# Learned estimates of DFT results for real and hypothetical materials

ML-DFT (r2SCAN) predicts that Cu2La6C (space group P21/c) (remark: without LO-TO splitting) has a maximum zone-center phonon frequency (no LO-TO splitting) of 281 cm-1. ML-r²SCAN+rVV10 predicts that Pb3SnY2La6Se16 (space group C2/m) has a bulk modulus B of 49.4 GPa.